Machine-learning estimates for possibly hypothetical materials:

With ML-DFT (r2SCAN), we obtain for TaRh4Ru (F-43m) an ωp of 4.97 eV. Calculations on ZrPd6Te (P4/mmm) with ML-DFT (r2SCAN) yield an ωp of 3.55 eV. With ML-DFT (r2SCAN), we obtain for LaMgAgZn (#216) an ωp of 4.14 eV. Calculations on MgZr4Sc3Fe4RuRh3 (#65) with ML-DFT (r2SCAN) yield an ωp of 2.88 eV.